These notes report only estimates from a machine-learned model of what the named methods would give, not calculations or measurements. Some random noise has been added.

If you need the incremental interstitial binding energy for a single Na interstitial added to a complex of one vacancy and three B on adjoining lattice sites in Si (Fd-3m) (remark: all defects neutral), ML-predicted HSE06 gives 3.77 eV.
According to ML-predicted HSE06, the pair binding strength (energy by which the neutral pair lies below its separate neutral constituents) for a defect pair in SiGe (F-43m) with the Fe_i defect next to a single Sc atom replacing Si equals about 1.1 eV.
At the ML-predicted HSE06 level, the pair dissociation energy (energy needed to split the neutral pair into isolated neutral defects) for Ti substituting for Si paired with one S atom in place of a host N atom at nearest-neighbour distance in β-Si3N4 is about 1.26 eV.
Property: pair binding energy (neutral charge states, negative if unbound); system: interstitial Cr and Br at a site normally held by O on neighbouring sites in ZnO (P63mc); ML-predicted HSE06 value: -1.1 eV.
For substitutional Be at the buried interface of amorphous AlO1.29N0.14-covered Si(001) (remark: an idealized interface; a learned potential made the glass), we find the ML-predicted r2SCAN interface segregation energy to be about -0.9 eV.
The relaxed separation work (lower of the values for leaving the impurity on the film or on the substrate) obtained with ML-predicted r2SCAN for Hf-ended orthorhombic perovskite-type SrHfO3(010) covered first with an amount of O equivalent to 0.78 ML and then with Pt(001) (remark: not checked against measurements) is 0.7 J/m2.
Evaluating the binding energy for Ge (Fd-3m) containing the Ca_Ge substitutional defect and one Mn atom in place of a host Ge atom as nearest neighbours (remark: all defects neutral) with ML-predicted HSE06 gives about 1.3 eV.
What does ML-predicted HSE06 give for the neutral-pair binding energy (positive when the pair is more stable than its separate neutral parts) of an interstitial F atom adjacent to interstitial Hf in WS2 (P63/mmc)? about 2.6 eV.
Entry for an interstitial Au atom at the amorphous Sc0.9Hf0.1O1.55/Si(001) interface (remark: an idealized interface; a learned potential made the glass): ML-predicted r2SCAN segregation energy (energy change on moving the dopant from inside the semiconductor to its most stable interface site) = -1.9 eV.
As for the Ga(010)/SiC(11-20) (4H structure) interface with H at 1.75 monolayer coverage (remark: this method failed its lab check), the work of adhesion (energy per area to part the interface into relaxed surfaces, leaving the impurity where the energy is lower) with ML-predicted r2SCAN+rVV10 comes out at 1.19 J/m².
If you need the interstitial detachment energy (cost of moving the added interstitial far from the cluster, all species neutral) for the vacancy-dopant cluster SbV in Ge (Fd-3m) with S at an interstitial site attached, ML-predicted HSE06 gives about 3.1 eV.
